Estimates from a network trained on simulations (not simulated directly):

Within ML-r²SCAN, Sm$_{2}$Mg$_{2}$Sn$_{3}$GeO$_{13}$ (C2/c) is found to have a hole mass of 5.0 m_e.
Within ML-r²SCAN+rVV10, La2Y3Mg5Ga5Te20 (I-4) is found to have a shear modulus of 20.2 GPa.